Properties predicted by machine learning for materials that may not exist (not calculations).

compound; space group; case; functional; remark; result
monoclinic Ca6Ni3Bi4As3; P2/m; -; ML-r2SCAN meta-GGA; -; resistivity ρ at 300 K 52 μΩ-cm
glassy Te0.57Al0.17Ga0.14Sb0.12; -; -; ML-r2SCAN with HSE06's shift; "a learned potential made the glass; this method failed a lab check"; predicted Tauc band gap 1.01 eV
1L MoSi2N4 contacted by TiSe2; -; -; ML-r2SCAN+rVV10 with HSE06 band edges; this method failed a lab check; Schottky barrier to the conduction band 1.79 eV
1L PtTe2 contacted by NbS2; -; -; ML-r2SCAN+rVV10 with HSE06 band edges; this method failed a lab check; Schottky barrier to the conduction band 1.03 eV
amorphous SiO2/HfO2 with a mixed-oxide dipole layer (75% Sr, 25% B); -; -; ML-r2SCAN meta-GGA; "a learned potential made the glass; this method failed a lab check; the HfO2 is largely crystalline"; change in threshold voltage -0.986 V
glassy W0.37Fe0.28B0.2H0.15 (ρ = 2.541 g/cm³); -; -; ML-r2SCAN meta-GGA; a learned potential made the glass; static relative permittivity 16.1
orthorhombic Ir2Si(010) deposited on tetragonal AgAuF4(112); -; -; ML-r2SCAN+rVV10 with HSE06 band edges; this method failed a lab check; Schottky barrier to the conduction band 1.02 eV
KxAg1−xNbO3 (x = 0.5)/AgTaO3 heterostructure (substrate: SrTiO3(001)); -; -; an ML model of a dielectric-dependent hybrid with spin–orbit coupling; this method failed a lab check; VBM of the first layer relative to the second layer -0.07 eV
tetragonal DyMg3Bi; P4/nmm; -; ML-r2SCAN meta-GGA; -; resistivity ρ at 300 K 25.0 μΩ-cm
Sr6La2Al4O15; C2; Sr on La's site; ML-r2SCAN with HSE06 band edges; further charges may be stable; (-/0) CTL above the VBM 1.20 eV
monoclinic Ba2Mn2As2O; C2/m; (2 0 -1)-oriented surface, from the bulk band edges; ML-r2SCAN meta-GGA; -; IP 3.60 eV
orthorhombic GeTh5N4; Cmcm; -; ML-r2SCAN meta-GGA; -; shear elastic modulus 71 GPa
BaO-ended cubic perovskite-type BaZrO3(001) with a Nb(110) overlayer; -; -; ML-r2SCAN+rVV10; this method failed a lab check; interfacial work of separation 1.03 J/m^2
tetragonal ZnInGaS4; I-4; (1 1 0)-oriented surface; ML-r2SCAN+rVV10; -; IP 6.42 eV
tetragonal BaTiN2; P4/nmm; -; ML-r2SCAN meta-GGA; -; ε(0) 29.4
glassy silicon lanthanum oxynitride (Si0.77La0.23O1.002N0.589); -; -; ML-r2SCAN meta-GGA; a learned potential made the glass; formation energy per atom (ΔEf) -2.36 eV per atom